{"formula": "FrGdTe2", "sg": "R-3m", "xc": "ML-r²SCAN+rVV10", "estimated band gap [eV]": 1.6}